Estimates, from a fitted model

Columns: ML-estimated volume modulus [GPa]; ML-estimated θ_D [K]
Mn2MgGa 74 340
Sc(Al2Pd)4 131 420
RbBr3 (Pnma) 8.1 110
AlAgNbC 153 420
Cr7Sn3 110 350
Co0.82Rh2.18O4 208 410
Zn2Mo3O 212 350
Li2CdGeTe4 (I-42m) 30.0 180